Estimated by a model fitted to DFT

[estimated HSE06] sinoite (Si2N2O), V_O–Ni_i: binding energy Eb (V_O⁰ + Ni_i⁺¹ -> (V_O–Ni_i)⁺¹, positive = bound) = 1.28 eV
[ML-estimated HSE06] beta-Si3N4 in P63/m, I on N's site next to Sn on Si's site: binding energy Eb (I_N⁺² + Sn_Si⁰ -> (I_N–Sn_Si)⁺², positive = bound) = 0.07 eV
[ML-estimated HSE06] bixbyite In2O3, B_i diffusion, 1+ charge state: migration barrier = 1.81 eV
[surrogate HSE06] monoclinic ZrO2, diffusion of the B_Zr-V_Zr complex, 5- charge state: migration barrier = 2.3 eV
[surrogate HSE06] InP, Be_In–Hf_In: binding energy Eb (Fermi energy at mid-gap, positive = bound) = 0.29 eV
[ML-estimated HSE06] ZnO, Be_Zn–F_i: binding energy Eb (Fermi energy at mid-gap, positive = bound) = 0.14 eV
[ML-estimated HSE06] α-Al2O3, defect pair of Be on the Al site and vanadium at an interstitial site: binding energy Eb (Be_Al⁻¹ + vanadium_i⁺¹ -> (Be_Al–vanadium_i)⁰, positive = bound) = 1.2 eV
[surrogate HSE06] GaSb, Al_Ga–Sb_i (remark: shallow levels aren't counted): (0/-1) charge transition level above the VBM = 0.57 eV
[ML-predicted HSE06] HfSiO4 in I41/amd, C migration by the vacancy mechanism, zircon-type, on O's site, paired with a vacancy of O, charge +2: migration barrier = 2.3 eV
[ML-predicted HSE06] HfZrO4 in Pc, no. 7, Ta_Zr–Y_Hf, an ordered alloy: binding energy Eb (Ta_Zr⁺¹ + Y_Hf⁰ -> (Ta_Zr–Y_Hf)⁺¹, positive = bound) = 0.09 eV
[ML-HSE06] HfO2 in Pca21, N on O's site next to P on Hf's site: binding energy Eb (N_O⁻¹ + P_Hf⁺¹ -> (N_O–P_Hf)⁰, positive = bound) = 1.08 eV
[surrogate HSE06] cuprite Cu2O, Mg_Cu–Mo_Cu: binding energy Eb (Mg_Cu⁺¹ + Mo_Cu⁰ -> (Mg_Cu–Mo_Cu)⁺¹, positive = bound) = 0.25 eV
[surrogate HSE06] ordered crystalline InGaZnO4, B_i diffusion, 1+ charge state: migration barrier = 1.36 eV
[ML-predicted HSE06] zinc-blende ZnSe in F-43m, Mg on Zn's site next to W on Zn's site: binding energy Eb (Mg_Zn⁰ + W_Zn⁺¹ -> (Mg_Zn–W_Zn)⁺¹, positive = bound) = 0.11 eV
[ML-predicted HSE06] Si, Cd_Si–F_i: binding energy Eb (Fermi energy at the valence band edge, positive = bound) = 0.77 eV
[surrogate HSE06] 4H-SiC, Li_C–Cr_i (remark: shallow levels aren't counted): (0/-1) charge transition level above the VBM = 1.83 eV